However they are worded, all statements below give machine-learned estimates of the named method's results, not calculations or measurements. Some random noise has been added.

Our ML-estimated HSE06 estimate of the binding energy for silicon with a substitutional Mo atom sitting right next to substitutional Sr on the Si site (remark: all defects neutral) is 2.4 eV.
In the ML-estimated HSE06 description of SiGe, ordered as zinc blende (the real alloy is random) with a single P atom replacing Si sitting right next to the Pd-on-Si substitution, the pair binding energy (neutral charge states, negative if unbound) is 1.6 eV.
Within the ML-estimated HSE06 approximation, the pair stabilization energy (energy saved by combining two neutral defects into a neutral complex) for a pair of adjacent defects in silicon comprising vanadium substituting for Si and Sn on the Si sublattice takes the value 0.42 eV.
Next is the In_Si substitutional defect and Br occupying one Si site in adjacent positions in the silicon lattice, where ML-estimated HSE06 puts the binding energy (energy released when two neutral defects form a neutral pair) at about 2.2 eV.
Within ML-estimated HSE06, the binding energy (neutral pair relative to its separate neutral parts, positive if bound) for the nearest-neighbour configuration of a single As atom replacing Si and one Co atom in an interstitial position in SiGe, ordered as zinc blende (the real alloy is random) comes to 0.5 eV.
The entry for interstitial O and Te on a host lattice site in adjacent positions in the Ge (Fd-3m) lattice records the ML-estimated HSE06 complex binding energy (sum of the two neutral formation energies minus that of the neutral pair) as about 0.9 eV.
Method: ML-estimated HSE06; property: stepwise interstitial binding energy; structure: the Cl_i defect attached to a single S4V defect in germanium (remark: all defects neutral); value: about 2.4 eV.
Question: For Ge (Fd-3m) containing a single C interstitial attached to the dopant-decorated vacancy Zn2V, what is the trapping energy (energy released when the neutral cluster binds one more neutral interstitial) in ML-estimated HSE06? Answer: about 4.10 eV.
Going by ML-estimated HSE06, the overall cluster binding energy (all species neutral, positive when more stable than the fully separated parts) for the dopant-decorated vacancy In3SV in Ge should be about 4.95 eV.
[ML-estimated HSE06] The pair dissociation energy (energy needed to split the neutral pair into isolated neutral defects) for SiGe, ordered as zinc blende (the real alloy is random) containing Mn at a site normally held by Si and Au at a site normally held by Ge as nearest neighbours is 0.70 eV.
Property: binding energy (neutral pair relative to its separate neutral parts, positive if bound); system: one Ru atom in place of a host Si atom in the first coordination shell of Ta substituting for Si in SiGe, ordered as zinc blende (the real alloy is random); ML-estimated HSE06 value: 1.6 eV.
Applied to substitutional Ti on the Si site with the Nb interstitial as its nearest neighbour in Si, ML-estimated HSE06 gives the binding energy (neutral pair relative to its separate neutral parts, positive if bound) as 1.6 eV.
ML-estimated HSE06 predicts the interstitial trapping energy (energy before capture minus energy after, neutral charge states throughout) for interstitial S trapped by a vacancy decorated with four Se on adjacent substitutional sites in Si to be 1.15 eV.
